Properties predicted by machine learning for real and hypothetical materials (not calculations).

formula  space group  case  theory  ionization potential [eV]
Li2SiH6  P-3m1  (01-11) surface  ML-DFT (r2SCAN)  5.36
Ca3CdO4 (112) surface  P4/nmm  -  ML-r2SCAN+U+rVV10  4.19